Compound; Symmetry; Method; Result
ScOs2; P63/mmc; ML-r2SCAN; bare plasma frequency ωpl 3.88 eV
GaCoFe2; P4/nmm; ML-r2SCAN; bare plasma frequency ωpl 5.76 eV
Ga2SnPtCa; Pmma; ML-r2SCAN; bare plasma frequency ωpl 4.40 eV
Al2ZnRh4Mg; P4/mmm; ML-r2SCAN; bare plasma frequency ωpl 5.92 eV
Ti3SeN; Cmcm; ML-r2SCAN; bare plasma frequency ωpl 3.15 eV
In3Mg2Sr3; Immm; ML-r2SCAN; bare plasma frequency ωpl 3.77 eV
Sb2MoGa5; I4/mmm; ML-r2SCAN; bare plasma frequency ωpl 4.55 eV
Nb2Hg3TeAu6F2; C222; ML-r2SCAN+rVV10; bare plasma frequency ωpl 2.96 eV
Y10C3Ga4; I4/mmm; ML-r2SCAN+rVV10; bare plasma frequency ωpl 1.64 eV
HgKBr3; Pm-3m; ML-r2SCAN+rVV10; bare plasma frequency ωpl 1.91 eV
Pt6CoCr; Fm-3m; ML-r2SCAN; bare plasma frequency ωpl 5.27 eV
Ag2RhSe4; C2/m; ML-r2SCAN; bare plasma frequency ωpl 3.02 eV
Pt50Y2La3Ba5; P-6m2; ML-r2SCAN; bare plasma frequency ωpl 3.08 eV
Al8ZnPd2; C2/m; ML-r2SCAN; bare plasma frequency ωpl 5.18 eV
Nb2Hf2CO3; R3m; ML-r2SCAN+rVV10, from the Fermi surface; ⟨ħω_p⟩ 2.50 eV
Au7NiZn4Tm12; P-3m1; ML-r2SCAN; bare plasma frequency ωpl 3.27 eV
Ni3Sr4Ge; Pmm2; ML-r2SCAN; bare plasma frequency ωpl 2.53 eV
HfAs; Pnma; ML-r2SCAN; bare plasma frequency ωpl 3.05 eV
Sc3ON2; Immm; ML-r2SCAN; bare plasma frequency ωpl 5.32 eV
SrBa2Sb2; P4/mbm; ML-r2SCAN+rVV10; bare plasma frequency ωpl 0.55 eV
Ga5Pd4Fe; P4/mmm; ML-r2SCAN; bare plasma frequency ωpl 5.30 eV
SrCa2Zr6Al12Cd3; Pm; ML-r2SCAN; bare plasma frequency ωpl 2.67 eV
Os2Mo9Ta3Np; P4/nmm; ML-r2SCAN; bare plasma frequency ωpl 4.19 eV
HfYSb; I4/mmm; ML-r2SCAN; bare plasma frequency ωpl 3.29 eV